Estimates, from a fitted model

# ML-estimated fundamental gap [electronvolts]; ML-estimated Young's modulus E [GPa]; ML-estimated average atomic volume [Å³/atom]
TlCr₅O₈: 2.2, 200, 10.97
KNb₂TiSe₁₀: 0.9, 36.1, 25.5
AgBiO₀.₄₄Se₁.₅₆: 0.68, 56, 22.2
Cs₂MoF₆: 2.4, 26.5, 19.77
Ca₂Lu₃Cd₄P₇: 1.3, 102, 22.2
MnAs₂O₇: 2.2, 121, 12.18
SrTl₂SbAgP₂: 0.63, 50, 26.0
B0.796Sc0.1692Ho0.0299Eu0.005AsO4: 5.3, 92, 12.49
Si0.97Ge0.03: 1.1, 148, 20.2
In0.53Ga0.37Al0.1As0.92P0.08: 1.0, 86, 25.1
K₂Ce₀.₉₅La₀.₀₅Ag₃Te₄: 1.1, 33.0, 30.8
Li2S0.2Mo0.8O4: 4.3, 63, 12.58
Te₀.₀₄Ti₀.₉₆O₂: 3.1, 237, 10.91
Mg₀.₈Zn₁.₂TeMoO₇: 4.1, 66, 13.92
Ba₇B₃.₉₅Sm₀.₀₅S₁₃: 3.1, 45.6, 25.8
AlPb₆IO₇: 2.8, 48.6, 20.3
SrV₁.₆Ta₀.₄SO₈: 2.3, 79, 13.73
Cs₃Bi₂Br₈.₉₈Cl₀.₀₂ (P3̄m1): 2.6, 17.6, 38.8
Na₃Yb₃Tl₃VO₁₀: 2.9, 94, 15.18
SmAlSe₂: 1.4, 59, 25.2
Na0.99Rb0.01Nb3O8: 3.4, 174, 11.32
Cu₀.₆₃Co₂.₃₇O₄ (Fd3̄m): 0.9, 154, 9.43
Mn₂Sn₉Cl₃F₁₉: 3.9, 29.4, 18.17
Sm₀.₉₉Tb₀.₀₁BeAsO: 1.9, 139, 16.04